Machine-learning estimates, not calculations

formula; space group; system; functional; remark; result
diamond cubic Si; Fd-3m; Se on Si's site next to interstitial Cr; ML-predicted HSE06; shallow levels aren't counted; charge-state transition level (0/+1) referenced to the VBM 1.03 eV
HfZrO4; Pc; Mg on Hf's site next to interstitial O, an ordered alloy; estimated HSE06; shallow levels aren't counted; charge-state transition level (−2/0) referenced to the VBM 1.63 eV
quartz (silicon(IV) oxide); P3₂21; Al on the Si site next to Y on the Si site (AlSi–YSi); estimated HSE06; shallow levels aren't counted; charge-state transition level (0/+1) referenced to the VBM 1.07 eV
ZB gallium monoarsenide; -; Hf on the Ga site next to a N interstitial defect (Hf_Ga–Nᵢ); ML-estimated HSE06; shallow levels aren't counted; charge-state transition level (0/+1) referenced to the VBM 0.21 eV
monoclinic HfO2; P21/c; W on Hf's site next to W on Hf's site; ML-HSE06; shallow levels aren't counted; charge-state transition level (−1/0) referenced to the VBM 4.79 eV
HfSiO4; I41/amd; Mg on Si's site next to Zn on Si's site; surrogate HSE06; shallow levels aren't counted; charge-state transition level (−2/−1) referenced to the VBM 1.84 eV
anatase TiO2; I41/amd; Al on Ti's site next to Cl on O's site; ML-estimated HSE06; shallow levels aren't counted; charge-state transition level (+2/+6) referenced to the VBM 0.92 eV
monoclinic zirconium(IV) oxide; P2₁/c; As on the O site next to P on the Zr site (AsO–PZr); ML-estimated HSE06; shallow levels aren't counted; charge-state transition level (−2/0) referenced to the VBM 4.48 eV
diamond-cubic Ge; Fd-3m; Bi on Ge's site next to interstitial Fe; surrogate HSE06; shallow levels aren't counted; charge-state transition level (+1/+2) referenced to the VBM 0.18 eV
wurtzite gallium mononitride; P6₃mc; Nb on the Ga site next to Zn on the Ga site (NbGa–ZnGa); ML-estimated HSE06; shallow levels aren't counted; charge-state transition level (0/+1) referenced to the VBM 2.55 eV
sapphire (aluminum(III) oxide); -; Sr on the Al site next to an O self-interstitial (Sr_Al–Oᵢ); estimated HSE06; shallow levels aren't counted; charge-state transition level (−3/−1) referenced to the VBM 4.65 eV
cubic boron nitride; -; Cd on the B site next to Si on the B site (CdB–SiB); ML-predicted HSE06; shallow levels aren't counted; charge-state transition level (0/+1) referenced to the VBM 0.61 eV
2H-moly disulfide; -; Cl on the S site next to a N interstitial defect (Cl_S–Nᵢ); estimated HSE06; shallow levels aren't counted; charge-state transition level (+1/+2) referenced to the VBM 0.1 eV
hexagonal lanthanum sesquioxide; P3̄m1; O vacancy defect next to a Cl interstitial defect (Vac_O–Clᵢ); surrogate HSE06; shallow levels aren't counted; charge-state transition level (−1/0) referenced to the VBM 4.47 eV
cubic red copper oxide; Pn3̄m; F interstitial defect next to a Ni interstitial defect (Fᵢ–Niᵢ); estimated HSE06; shallow levels aren't counted; charge-state transition level (−1/0) referenced to the VBM 1.39 eV
c-diindium trioxide; -; Cl on the O site next to an O self-interstitial (Cl_O–Oᵢ); ML-predicted HSE06; shallow levels aren't counted; charge-state transition level (+1/+2) referenced to the VBM 0.43 eV